None of the values below was calculated or measured; each is a machine-learned estimate of what the named method would yield. Some random noise has been added.

Here the binding energy E$_{b}$ (positive means attraction) for neutral defects for a complex of a substitutional Cu impurity and a substitutional Ge impurity in diamond cubic silicon is given by ML-HSE06 as -0.3 eV.
Applied to Mo on Si's site next to Ni on Si's site in diamond cubic Si (Fd-3m), ML-HSE06 gives the binding energy (positive if they attract) (between neutral defects) as 1.07 eV.
For P at a site normally held by Si where Ru meets Si(110) (remark: an idealized interface), we find the ML-r2SCAN dopant segregation energy (positive if the dopant prefers the semiconductor interior to every interface site) to be -0.8 eV.
Modelling the Rh(001)/LaAlO3(10-10) boundary decorated with a sheet density of 2.1e14 O atoms per cm² (remark: not checked against measurements) with ML-r2SCAN, one finds that the relaxed film-substrate work of separation is 0.78 J m⁻².
The impurity-modified work of separation for the Au(001)/ZnF2(110) junction incorporating 9.7 F atoms per square nanometre (remark: this method failed a lab check: a work of adhesion's change between two substrates), according to ML-r2SCAN+rVV10, is 1.09 J m⁻².
The ML-HSE06 number for the association energy (neutral defects, isolated defects minus complex) of the Cr–Ti complex (Cr(Zn)–Ti(Zn)) in zinc-blende ZnSe (F-43m, cubic) is 1.12 eV.
With exchange and correlation described by ML-r2SCAN, the bulk-to-interface segregation energy for one Be atom in place of a host Si atom at an interface site in the ZrGe (FeB type)/SiGe(001) stack (remark: an idealized interface) is about -1.45 eV.
The ML-r2SCAN bulk-to-interface transfer energy (dopant energy at the best interface site minus that in the semiconductor) for an extra F atom between lattice sites at the LaNi3 (relaxed from COD 1539220)/Si(111) interface (remark: an idealized interface) is -2.1 eV.
For Pt occupying one W site adjacent to the S adatom in 1L-WSe2, the ML-HSE06 binding energy (drop in energy from two distant neutral defects to one neutral pair) is 1.1 eV.
Note on Si containing the Al_i defect attached to the vacancy-centred C2V cluster: capture energy (drop in energy on adding one neutral interstitial to the neutral cluster) with ML-HSE06 is about 6.23 eV.
The work of separation that ML-r2SCAN assigns to the Mg(0001)/MoB2(10-14) boundary decorated with 9.4e14 O atoms per square centimetre (remark: not checked against measurements) is 0.74 J m⁻².
